Output of a DFT surrogate for known or invented materials (not simulated directly).

Ir₅RuScSi₅Sm₂ (F4̄3m) was studied in ML-r2SCAN, where its real permittivity ε′ at 633 nm equals 7.1.
Ni₈RhTe₈ (Fm3̄m) was studied in ML-r2SCAN, where its real permittivity ε′ at 633 nm equals -4.1.
Within ML-r2SCAN, Ir₁₂Si₃Ti (P4/mmm) is found to have a real permittivity ε′ at 633 nm of 15.5.
Within ML-r2SCAN, Cu₂Ga₂NiPdTi₂ (P4̄m2) is found to have a real permittivity ε′ at 633 nm of 3.8.
Within ML-r2SCAN, GeLa₂Rh₃ (R3̄m) is found to have a real permittivity ε′ at 633 nm of 0.9.
Within ML-r2SCAN, GeMgNi (P4/nmm) is found to have a real permittivity ε′ at 633 nm of -3.1.
Within ML-r2SCAN, Mn₂PdS₄ (P4̄m2) is found to have a real permittivity ε′ at 633 nm of 2.3.
Within ML-r2SCAN, MgPt₄Zr (F4̄3m) is found to have a real permittivity ε′ at 633 nm of 5.5.
Within ML-r2SCAN, Mo₂Nb₆Ti (C2/m) is found to have a real permittivity ε′ at 633 nm of -4.1.
Within ML-r2SCAN, Ca2MgSn3IrRh3 (Cm) is found to have a real permittivity ε′ at 633 nm of -3.4.
Within ML-r2SCAN, Fe₂PtZr₆ (Immm) is found to have a real permittivity ε′ at 633 nm of -0.8.
Hf₃Pt₄ScSr₂ (P4̄m2) was studied in ML-r2SCAN, where its real permittivity ε′ at 633 nm equals -2.1.